Surrogate-model predictions

When NbPd3(112) (I4/mmm)/CaGeN2(100) (I-42d) is calculated with ML-estimated r²SCAN+rVV10 (remark: this method failed a lab check: work of separation), the ideal work of separation is 3.08 J m-2.
When Y3Ge4(001) (Cmcm)/Pt(110) (Fm-3m) is calculated with ML-estimated r²SCAN+rVV10, the ideal work of separation is 4.7 J m-2.